# Surrogate-model predictions (not calculations)

crystal	symmetry	theory	me* [m0]
Ca3ZnSi2	Ibam	ML-r2SCAN meta-GGA	0.5
Li5ReO6	C2/m	ML-r2SCAN meta-GGA	1.7
zinc cobaltite	I4_1/a	ML-r2SCAN+U	1.4
SrPdSe	I41md	ML-r2SCAN+rVV10	0.25
HgZn2Ti2O7	Imm2	ML-r2SCAN meta-GGA	0.7
Zn2Si2TeS6O26	P-1	ML-r2SCAN meta-GGA	5
H12PdC13I2N4	P21/c	ML-r2SCAN+rVV10	6
strontium zinc oxide	R-3m	ML-r2SCAN+U	0.5
Gd2In4Se2SO6	R3c	ML-r2SCAN meta-GGA	0.24
C10H6AgNO2	P-1	ML-r2SCAN+rVV10	4
SrCaTi2Pd4Sb4	I-4	ML-r2SCAN meta-GGA	1.6
Nb3P2Te5	I-43m	ML-r2SCAN meta-GGA	0.8
PbB5S7F3	Cmc2_1	ML-r2SCAN meta-GGA	1.1
Hf(PO4)F	P-1	ML-r2SCAN meta-GGA	2.5
Li2SnHgSe2O2	P1	ML-r2SCAN+rVV10	0.26
AsCsF6	Pm	ML-r2SCAN+rVV10	0.9
Na2Ga2SeS2	C2/m	ML-r2SCAN meta-GGA	0.3
ScTiO3	R-3	ML-r2SCAN+U	5
NaNpBr6	C2/m	ML-r2SCAN+rVV10	6
ZnN2GaO6	P321	ML-r2SCAN meta-GGA	9
As4RuPtO14	P2_1/c	ML-r2SCAN meta-GGA	10
AgCuAl2S4	I-42m	ML-r2SCAN meta-GGA	0.27
K2SrMgAs2	P-4m2	ML-r2SCAN+rVV10	0.21
Y(OH)2Cl	P2_1/m	ML-r2SCAN+rVV10	1.1
Gd3Cr4Cl18O2	I-42m	ML-r2SCAN+U+rVV10	12
C8H20AlZn3	P-1	ML-r2SCAN+rVV10	0.9
H28C32BrN3O3	R3	ML-r2SCAN+rVV10	10
Cs2Ba3LiZn2Ni3F19	P1	ML-r2SCAN+U	18
NiV2MoO9	C2/m	ML-r2SCAN+U+rVV10	3
ZnPb3O4	P-62c	ML-r2SCAN, over all directions	0.5
Ba2N2Te	C2/m	ML-r2SCAN, without spin-orbit coupling, over all directions	0.9
Cs2NbCu2NiS7	P-1	ML-r2SCAN+rVV10	6